Surrogate-model predictions

formula  space group  case  functional  remark  result
wurtzite BeO  P6$_{3}$mc  Si–Fe complex (Si$_{\mathrm{Be}}$–Fe$_{\mathrm{i}}$)  ML-hybrid DFT (HSE06)  shallow levels aren't counted  (+4/+3) defect level above the top of the valence band 2.43 eV
alpha-quartz SiO$_{2}$  -  C–Na complex (C$_{\mathrm{O}}$–Na$_{\mathrm{Si}}$)  ML-hybrid DFT (HSE06)  shallow levels aren't counted  (-1/-2) defect level above the top of the valence band 5.76 eV
cubic BAs  F-43m  F–Y complex (F$_{\mathrm{As}}$–Y$_{\mathrm{B}}$)  ML-predicted hybrid DFT (HSE06)  shallow levels aren't counted  (+2/+1) defect level above the top of the valence band 0.27 eV
wurtzite GaN  P6$_{3}$mc  C–Ca complex (C$_{\mathrm{Ga}}$–Ca$_{\mathrm{Ga}}$)  estimated hybrid DFT (HSE06)  shallow levels aren't counted  (+1/0) defect level above the top of the valence band 0.83 eV
monoclinic HfZrO$_{4}$  Pc  Li–S complex (Li$_{\mathrm{Hf}}$–S$_{\mathrm{O}}$), ordered alloy phase  ML-estimated hybrid DFT (HSE06)  shallow levels aren't counted  (+1/-1) defect level above the top of the valence band 2.53 eV
zinc-blende InP  F-43m  Ga on P's site next to interstitial K  ML-hybrid DFT (HSE06)  shallow levels aren't counted  (+2/+1) defect level above the top of the valence band 0.21 eV
cubic diamond (C)  -  Cr–Mg complex (Cr$_{\mathrm{C}}$–Mg$_{\mathrm{C}}$)  estimated hybrid DFT (HSE06)  shallow levels aren't counted  (0/-1) defect level above the top of the valence band 3.65 eV
2H-MoS$_{2}$  P6$_{3}$/mmc  Sn–N complex (Sn$_{\mathrm{Mo}}$–N$_{\mathrm{i}}$)  ML-estimated hybrid DFT (HSE06)  shallow levels aren't counted  (0/-1) defect level above the top of the valence band 0.35 eV
baddeleyite-type HfO$_{2}$  -  F–Ni complex (F$_{\mathrm{O}}$–Ni$_{\mathrm{i}}$)  ML-estimated hybrid DFT (HSE06)  shallow levels aren't counted  (+2/+1) defect level above the top of the valence band 2.94 eV
rutile SnO$_{2}$  -  Mn–Nb complex (Mn$_{\mathrm{Sn}}$–Nb$_{\mathrm{Sn}}$)  surrogate hybrid DFT (HSE06)  shallow levels aren't counted  (+1/0) defect level above the top of the valence band 1.85 eV
Si-I  -  Cl–Li complex (Cl$_{\mathrm{i}}$–Li$_{\mathrm{i}}$)  ML-estimated hybrid DFT (HSE06)  shallow levels aren't counted  (+1/0) defect level above the top of the valence band 0.82 eV
α-Al$_{2}$O$_{3}$  R-3c  B–Cu complex (B$_{\mathrm{Al}}$–Cu$_{\mathrm{i}}$)  estimated hybrid DFT (HSE06)  shallow levels aren't counted  (0/-1) defect level above the top of the valence band 6.39 eV
B3 AlAs  -  Nb–vacancy complex (Nb$_{\mathrm{Al}}$–v$_{\mathrm{Al}}$)  estimated hybrid DFT (HSE06)  shallow levels aren't counted  (0/-1) defect level above the top of the valence band 0.78 eV
cubic Sc2O3  Ia-3  Se on O's site next to interstitial K  surrogate hybrid DFT (HSE06)  shallow levels aren't counted  (+1/-1) defect level above the top of the valence band 5.39 eV
tungstenite (WS$_{2}$)  P6$_{3}$/mmc  Be–Sc complex (Be$_{\mathrm{W}}$–Sc$_{\mathrm{W}}$)  ML-hybrid DFT (HSE06)  shallow levels aren't counted  (-1/-2) defect level above the top of the valence band 0.65 eV
zincblende GaAs  -  Ta–Zn complex (Ta$_{\mathrm{Ga}}$–Zn$_{\mathrm{Ga}}$)  ML-hybrid DFT (HSE06)  shallow levels aren't counted  (+1/0) defect level above the top of the valence band 0.88 eV
zinc-blende CdTe  F-43m  vacancy of Cd next to interstitial Ni  ML-estimated hybrid DFT (HSE06)  shallow levels aren't counted  (-1/-2) defect level above the top of the valence band 1.24 eV
cubic MgO  Fm-3m  Cl–Na complex (Cl$_{\mathrm{O}}$–Na$_{\mathrm{Mg}}$)  estimated hybrid DFT (HSE06)  shallow levels aren't counted  (+1/0) defect level above the top of the valence band 0.07 eV
rhombohedral perovskite LaAlO$_{3}$  -  Be–Ga complex (Be$_{\mathrm{La}}$–Ga$_{\mathrm{La}}$)  ML-estimated hybrid DFT (HSE06)  shallow levels aren't counted  (-1/-3) defect level above the top of the valence band 4.59 eV
4H-SiC  -  Fe–Li complex (Fe$_{\mathrm{Si}}$–Li$_{\mathrm{C}}$)  estimated hybrid DFT (HSE06)  shallow levels aren't counted  (-2/-3) defect level above the top of the valence band 2.75 eV
monoclinic InGaZnO$_{4}$  P2/m  Sr–vacancy complex (Sr$_{\mathrm{Ga}}$–v$_{\mathrm{In}}$), ordered alloy phase  ML-hybrid DFT (HSE06)  shallow levels aren't counted  (+1/0) defect level above the top of the valence band 0.68 eV
sinoite (Si$_{2}$N$_{2}$O)  -  B–Cu complex (B$_{\mathrm{Si}}$–Cu$_{\mathrm{Si}}$)  ML-estimated hybrid DFT (HSE06)  shallow levels aren't counted  (-2/-3) defect level above the top of the valence band 3.26 eV
cubic Y$_{2}$O$_{3}$  -  C–N complex (C$_{\mathrm{O}}$–N$_{\mathrm{O}}$)  ML-predicted hybrid DFT (HSE06)  shallow levels aren't counted  (+1/0) defect level above the top of the valence band 3.79 eV
h-BN  P63/mmc  F on N's site next to O on N's site  ML-hybrid DFT (HSE06)  shallow levels aren't counted  (0/-1) defect level above the top of the valence band 4.2 eV